Estimated by a model fitted to DFT

hexagonal TiSe(10-10)/Cu3Au-type NbIr3(100) junction by estimated r2SCAN+rVV10 -> work of separation 3.28 J/m²
orthorhombic CuSe2(010)/orthorhombic BaCl2(001) junction by estimated r2SCAN+rVV10 (remark: this method failed a lab check: work of separation) -> work of separation 0.27 J/m²